Properties predicted by machine learning for materials that may not exist (not calculations):

Hf2Ta4Cu3C3 [C2/c] by ML-r²SCAN -> resistivity times mean free path along worst axis 26 ×10⁻¹⁶ Ω m²
Au5Sb [C2/m] by ML-r²SCAN -> resistivity times mean free path along worst axis 15 ×10⁻¹⁶ Ω m²